Formula; Method; Dens. [g cm⁻³]
a-Ge42S20Sb12Se26; an ML model of a learned potential; 4.43
a-Ge12S69Te19; an ML model of a learned potential; 3.10
amorphous La66Si30Ti4 oxynitride with 23% N; an ML model of a learned potential; 5.35
a-SiAlScOxNy (Si:Al:Sc = 49:44:7, O:N = 94:6); an ML model of a learned potential; 2.62
a-SiYOxNy (Si:Y = 88:12, O:N = 60:40); an ML model of a learned potential; 2.97
a-As33Ge16Se23Te28; an ML model of a learned potential; 4.75
a-As16Ga22Se62; an ML model of a learned potential; 4.45
a-Ge27Se68Te5; an ML model of a learned potential; 3.99